Learned estimates of DFT results.

* Au4PdZn2Ga (R-3m, No. 166): ML-r2SCAN ρλ product along the least favorable axis 11.1 ×10⁻¹⁶ Ω m²
* Lu2CdS4 (Fd-3m): ML-HSE06 refr. index 2.31
* Ba2SrGa2As4 (C2/m, No. 12): ML-r2SCAN+rVV10 universal elastic anisotropy (AU) 0.62
* C7H4Cl4FGaO (P21/m, No. 11), T = 300 K: ML-r2SCAN+rVV10 frequency at 90% cumulative lattice thermal conductivity 119 cm^-1
* MgAl4Sn2B2O12 (Pnma, No. 62): ML-r2SCAN energy spacing of the two uppermost valence bands 0.000 eV
* YAs2Te4 (P-42m): ML-r2SCAN+rVV10 estimated electronic band gap Eg with SOC included 0.00 eV
* Cd(NH3)2Br2 (C2/m, No. 12): ML-r2SCAN+rVV10 estimated minimum vertical gap between the valence and conduction bands 3.90 eV
* Na2Gd2CdSiTe5S2 (P1): ML-r2SCAN sum of IR intensities 3136 km/mol
* Y10Cu5Ag12Sn18 (R3m, No. 160): ML-r2SCAN intensity reflection coefficient at 450 nm 53.1 %
* Ag4ZnIn2Sn3 (Pmmm, No. 47): ML-r2SCAN spectral width of the indefinite-permittivity range 0.000 eV
* SnTeS (F-43m, No. 216): ML-r2SCAN sound velocity vT (shear mode) 1.81 km/s
* Nb2Ga2Al (P-3m1, No. 164): ML-r2SCAN estimated electronic band gap Eg with SOC included 0.00 eV